Every entry in this file is a machine-learned estimate of what the listed functional would return, not a calculated or measured result. Some random noise has been added.

The ML-predicted HSE06 result for the pair dissociation energy (energy needed to split the neutral pair into isolated neutral defects) of Cl substituting for O with substitutional S on the O site as its nearest neighbour in bixbyite Y2O3 is 0.0 eV.
Q: What is the ML-predicted HSE06 defect-pair binding energy for an extra F atom between lattice sites in the first coordination shell of an interstitial O atom in rock-salt MgO (remark: all defects neutral)? A: about 0.7 eV.
The ML-predicted HSE06 value of the complex binding energy (sum of the two neutral formation energies minus that of the neutral pair) for Hf at an interstitial site paired with Bi on the Se sublattice at nearest-neighbour distance in WSe2 (P63/mmc) is 0.8 eV.
The ML-predicted HSE06 number for the pair stabilization energy (energy saved by combining two neutral defects into a neutral complex) of a complex of an interstitial Li atom and Ba substituting for Al at nearest-neighbour separation in α-Al2O3 is 6.4 eV.
[ML-predicted HSE06] The neutral-pair binding energy for the first-neighbour pair formed by an interstitial Cr atom and the Te monovacancy in CdTe is 0.8 eV.
For one C atom in place of a host S atom directly beside substitutional F on the S site in ZnS (F-43m) (remark: all defects neutral), ML-predicted HSE06 gives the defect-pair binding energy as about 3.2 eV.
Turning to an extra Cr atom between lattice sites and one N atom in an interstitial position on neighbouring sites in HfZrO4 (Pc), the ML-predicted HSE06 pair dissociation energy (energy needed to split the neutral pair into isolated neutral defects) amounts to 5.84 eV.
Using ML-predicted HSE06, we find that the defect binding energy (pair and separate parts all uncharged, positive means bound) for cuprite Cu2O with Bi occupying one O site sitting right next to Ba occupying one Cu site is about 0.1 eV.
In the ML-predicted HSE06 description of the C_In substitutional defect with the Mo_i defect as its nearest neighbour in zinc-blende InP, the neutral-state binding energy is 3.68 eV.
For the binding energy (drop in energy from two distant neutral defects to one neutral pair) for Sb at a site normally held by As in the first coordination shell of substitutional F on the As site in InGaAs2 (P-4m2), the ML-predicted HSE06 value is 0.5 eV.
The predicted pairwise binding energy for Bi at a site normally held by Al directly beside a single Ca atom replacing Al in θ-Al2O3 (remark: all defects neutral), using ML-predicted HSE06, is 4.9 eV.
